| crystal | symmetry | functional | highest phonon frequency [cm-1] |
|---|---|---|---|
| Bi8InO6 | P6_3cm | ML-r2SCAN+U | 539 |
| LiNaScTe4Tm | C2 | ML-r2SCAN meta-GGA | 262 |
| RaHf2ZrO7 | Amm2 | ML-r2SCAN meta-GGA | 811 |
| AlCu3Se3Te2Ti | Cm | ML-r2SCAN meta-GGA | 369 |
| FeO9Ra3Ta2 | P-3m1 | ML-r2SCAN+U | 771 |
| LaAg(CO3)2 | C2/c | ML-r2SCAN meta-GGA | 1636 |
| Hf5Si3 | P6_3/mcm | ML-r2SCAN meta-GGA | 374 |
| BaCaCuO3 | C2/m | ML-r2SCAN meta-GGA | 588 |